{"formula": "orthorhombic TaInFe₂S₅", "sg": "#44", "xc": "ML-r2SCAN", "ωp [eV]": 0.69}